Neural-network predictions for real and hypothetical materials (not simulated directly):

With ML-r2SCAN and r2SCAN+rVV10, we obtain for Ba₃NP in Pm3̄m a highest polar longitudinal optical phonon frequency of 350 cm⁻¹.

Calculations on CoO₆Sc₂Ti in P2₁/c with ML-r2SCAN+U shifted to the HSE06 gap yield an absorption coefficient at 589 nm from direct transitions of 0.0 per μm.

With ML-r2SCAN+rVV10, we obtain for CaPbTe₂ in P6₃/mmc a pressure derivative of the band gap of -34 meV/GPa.

Calculations on Co₂LaZn₃ in Pmma with ML-DFT-r2SCAN yield an imaginary part of the interband dielectric function at 2 eV of 20.3.